Na12Ga3HgBi4 (P21/m) by ML-r²SCAN+rVV10, quasi-harmonic to first order => average linear CTE at 300 K (r2SCAN) 31.2 ppm/°C
F impurity in Pt at T = 400 K by ML-r2SCAN => ΔG_seg at grain boundaries -0.70 eV
SrMgAsF (P4/nmm), F on As's site, in the growth that favours it most by ML-r²SCAN with HSE06 band edges (remark: further charges may be stable) => midgap formation energy 1.45 eV
W3Ti/a-Al2O3 gate stack by ML-r2SCAN (remark: a learned potential made the glass; this method failed a lab check) => effective metal work function 3.87 eV
Ca2RuO6 (101) (P42/mnm) by ML-r²SCAN+rVV10 => IP 5.91 eV
Nb2SiP6 (P42/mnm) by ML-HSE06 => modulus of rigidity 99 GPa
Ba3AlN3 (10-1) (P21/c) by an ML model of the study of adsorption in HSE06 (starting from r²SCAN's structures) => energy of oxygen adsorption with the Heyd–Scuseria–Ernzerhof (HSE06) functional 0.16 eV
monolayer WSi2N4 on Cu(111) by ML-r²SCAN+rVV10 => energy per unit area to separate the interface into unrelaxed slabs 0.45 J/m2
As(01-12) contact to single-layer PtSe2 by ML-r²SCAN+rVV10 with HSE06 band edges (remark: this method failed a lab check) => electron injection barrier 0.56 eV
BaLaCuRuO6 (P1), neutral O vacancy, O-rich by ML-r2SCAN => formation energy 2.90 eV
Au2GeMoO6 (P4/nmm) by ML-r2SCAN => formation enthalpy -1.16 eV atom⁻¹
Zn9O2(PO4)4(OH)2 (P-1), (01-1) surface by ML-r2SCAN => E_surf 0.67 J/m2
CsCuFe2Se4 (010) (Ccc2) by ML-r2SCAN => IP 3.83 eV
W(110) on an AlF3(01−12) (rhombohedral trifluoride structure) substrate by ML-r²SCAN+rVV10 with HSE06 band edges => electron injection barrier 2.74 eV
SiGe (Ge fraction 0.8125)–SiGe (Ge fraction 0.90625) heterointerface on AlAs0.5P0.5(001) by ML-HSE06 + spin-orbit coupling (remark: this method failed a lab check) => valence band offset of the first layer with respect to the second layer -0.12 eV
LiMgAgGeSe4 (R-3m), neutral vacant Se site, selenium chemical potential at its upper limit by ML-r²SCAN+rVV10 => formation energy 1.22 eV